{"compound": "amorphous Si19.3Ti8.3Sn5.7O66.7", "method": "ML-r²SCAN with HSE06's shift", "remark": "a learned potential made the glass; this method failed a lab check", "predicted Tauc gap [eV]": 4.53}
{"compound": "amorphous Ge38Se44Sn18", "method": "ML-r²SCAN with HSE06's shift", "remark": "a learned potential made the glass; this method failed a lab check", "predicted Tauc gap [eV]": 0.68}
{"compound": "amorphous P20.9La10.8O68.4", "method": "ML-r²SCAN with HSE06's shift", "remark": "a learned potential made the glass; this method failed a lab check", "predicted Tauc gap [eV]": 6.84}
{"compound": "amorphous Hf25.9Mg8.4Y2.2O63.5", "method": "ML-r²SCAN with HSE06's shift", "remark": "a learned potential made the glass; this method failed a lab check", "predicted Tauc gap [eV]": 5.57}
{"compound": "amorphous Al52Mg19Pb15Ge14 oxide", "method": "ML-r²SCAN with HSE06's shift", "remark": "a learned potential made the glass; this method failed a lab check", "predicted Tauc gap [eV]": 4.31}
{"compound": "amorphous GaTeS (atomic ratio Ga:Te:S = 4:59:37)", "method": "ML-r²SCAN with HSE06's shift", "remark": "a learned potential made the glass; this method failed a lab check", "predicted Tauc gap [eV]": 0.61}
{"compound": "amorphous Ta17.6Ti7.3Hf5.5O69.6", "method": "ML-r²SCAN with HSE06's shift", "remark": "a learned potential made the glass; this method failed a lab check", "predicted Tauc gap [eV]": 4.40}
{"compound": "amorphous Si–Nb–O–N (36.1 at.% Si, 3.6 at.% Nb, 18.7 at.% O and 41.6 at.% N)", "method": "ML-r²SCAN with HSE06's shift", "remark": "a learned potential made the glass; this method failed a lab check", "predicted Tauc gap [eV]": 3.47}